| Compound | Space group | Theory | Result |
|---|---|---|---|
| Na3VO3S | R3c | ML-HSE | electronic part of the relative permittivity (εel) 2.96 |
| Ga2 La2 Se10 Sn3 | #1 | ML-HSE | electronic part of the relative permittivity (εel) 8.3 |
| I1 O7 V1 Zn2 | #7 | ML-HSE | electronic part of the relative permittivity (εel) 3.96 |
| O3 Pb1 Rb2 | #36 | ML-r²SCAN | electronic part of the relative permittivity (εel) 3.47 |
| Zn2TiO4 | Fd-3m | ML-r²SCAN | ε_elec from r2SCAN 4.57 |
| Bi1 Cu3 Te6 Y2 | #53 | ML-r²SCAN and r²SCAN+rVV10 | electronic part of the relative permittivity (εel) 14.1 |
| Na5Ca3PaO8 | P1 | ML-HSE | electronic part of the relative permittivity (εel) 3.02 |
| Al1 O10 Sb1 | #14 | ML-r²SCAN+U+rVV10 and HSE06 | electronic part of the relative permittivity (εel) 2.65 |